Estimates, from a fitted model

For each compound: ML-estimated melting temperature [K]; ML-estimated Young's modulus [GPa]; ML-estimated bulk modulus [gigapascals]; ML-estimated Debye temperature θ_D [K]
Cu12P4S13 1021, 46.1, 52, 243
Cs2ZnI4 736, 12.1, 9, 95.2
B2F5Br 224, 11.0, 6.6, 169
Er26Ru8Pb9 1484, 92, 73, 188
Na3YbP2S8 1048, 34.6, 29, 246
CsSnAsS5 849, 26.9, 17, 185
Br6PrTl3 743, 22.5, 20, 118
HfAuSe 1761, 121, 120, 218